Estimated by a model fitted to DFT

[ML-r²SCAN+rVV10] P-6m2 ZrTe(10-10) on C2/m CuAl(001): W_sep = 1.1 J/m²
[ML-r²SCAN+rVV10] Be(0001) on Ni2Si(101) (Co2Si structure) (remark: this method has passed no lab check, and failed one on pairs that react): W_sep = 3.4 J/m²
[ML-r²SCAN+rVV10] bcc Mo(110)/hexagonal InGaO3(0001) (remark: this method failed a lab check: work of separation): W_sep = 2.4 J/m²